* Pb$_2$SnF$_6$ (C2/m, no. 12): ML-r2SCAN and r2SCAN+rVV10 ε$_s$ 40.4
* VSr$_2$H$_6$ (Fm-3m, no. 225): ML-r2SCAN estimated bandgap 1.91 eV
* Pd(001)/andalusite-structured Al$_2$SiO$_5$(001) interface: ML-r2SCAN+rVV10 with HSE06 band edges n-type barrier height 4.09 eV
* silver chloride (F-43m, no. 216): ML-r2SCAN (remark: without LO-TO splitting) highest-frequency Γ mode without LO–TO splitting 165 cm^-1
* Pb3Ta4VO15 (P4/mbm), neutral O vacancy, O-rich: ML-r2SCAN E$_f$ 4.73 eV
* C$_{13}$H$_{10}$AlO$_5$ (P-1, no. 2): ML-HSE06 estimated bandgap 3.64 eV
* Tl$_2$ULiSe$_2$S$_2$(11-1) slab (P-1, no. 2): ML-r2SCAN+rVV10 E$_{surf}$ 0.34 J m-2
* PtBeO$_3$(011) slab (Pnma, no. 62): ML-r2SCAN ionization energy 6.51 eV
* W(110)/ilmenite-structured ZnTiO$_3$(10−14) interface: ML-r2SCAN+rVV10 with HSE06 band edges n-type barrier height 1.16 eV
* Mo3In (Amm2): ML-r2SCAN free-carrier plasma frequency 3.82 eV
* platinum, dilute-limit Ag incorporation: ML-r2SCAN solution energy relative to the elemental solute 0.06 eV
* Cu$_2$Pd$_5$Ta(001) slab (I4/mmm, no. 139): ML-RPBE E$_{ads}$(S) from RPBE -1.47 eV
* TlSCl(11-20) slab (R3m, no. 160): ML-r2SCAN+rVV10 E$_{surf}$ 0.28 J m-2
* glassy N$_{15}$S$_{31}$Sb$_{54}$: ML-r2SCAN+rVV10 (remark: a learned potential made the glass) elastic modulus (E) 28.8 GPa
* IrRu$_7$O$_{16}$ (Immm, no. 71), interchange of one Ir atom and one Ru atom, charge: 0: ML-r2SCAN swap energy ΔE$_{swap}$ for two nearby atoms -0.05 eV
* monolayer α-In2Se3 (octahedral In down) on Ru(10-11): ML-r2SCAN+rVV10 work of separation without relaxation 3.69 J m-2